Surrogate-model predictions

[estimated r2SCAN+rVV10] Pnma GeS (001)/Pm3̄m CsBr (110): interface separation energy = 0.25 J/m2
[estimated r2SCAN+rVV10] Cmcm CaAg (010)/Im3̄m Ta (110): interface separation energy = 2.08 J/m2
[estimated r2SCAN+rVV10] Im-3m Ta(110) on Fm-3m BaO(100) (remark: this method failed a lab check: work of separation): interface separation energy = 1.61 J/m2
[estimated r2SCAN+rVV10] P3̄m1 SrZn₂P₂ (0001)/P3̄m1 Pd₃P₂S₈ (0001): interface separation energy = 0.16 J/m2
[estimated r2SCAN+rVV10] Cmmm Ta₅B₆ (010)/C2/m Ta₂Te₃ (201̄): interface separation energy = 0.95 J/m2
[estimated r2SCAN+rVV10] I4/mcm Ir₃Si (101)/Pm3̄m TiIr₃ (100): interface separation energy = 5.73 J/m2
[estimated r2SCAN+rVV10] Pnma Co₂Si (101)/Pm3̄m VTc (110): interface separation energy = 5.27 J/m2
[estimated r2SCAN+rVV10] P3̄m1 CaZn₂P₂ (0001)/P6₃/mmc ScAl₃C₃ (0001): interface separation energy = 1.99 J/m2
[estimated r2SCAN+rVV10] P6₃/mmc Zn (0001)/P4/mmm CuAu (101): interface separation energy = 2.09 J/m2
[estimated r2SCAN+rVV10] P4/mbm V₃B₂ (110)/Fd3̄m ScNi₂ (111): interface separation energy = 5.06 J/m2
[estimated r2SCAN+rVV10] Cmcm CrB(111) on P-6m2 WN(10-10): interface separation energy = 2.33 J/m2
[estimated r2SCAN+rVV10] R3̄m LiPb (101̄1)/Cmcm AgCuS (010) (remark: this method failed a lab check: work of separation): interface separation energy = 1.3 J/m2
[estimated r2SCAN+rVV10] Im-3m W(100) on Cmcm YSi(001): interface separation energy = 3.85 J/m2
[estimated r2SCAN+rVV10] P3̄m1 SnSe₂ (0001)/F4̄3m ZnSe (111)B: interface separation energy = 0.43 J/m2
[estimated r2SCAN+rVV10] Fm3̄m CoSi₂ (111)/Pnnm CuSe₂ (101): interface separation energy = 1.33 J/m2
[estimated r2SCAN+rVV10] Pm3̄m RuAl (100)/R3̄m KLuS₂ (101̄1) (remark: this method failed a lab check: work of separation): interface separation energy = 1.49 J/m2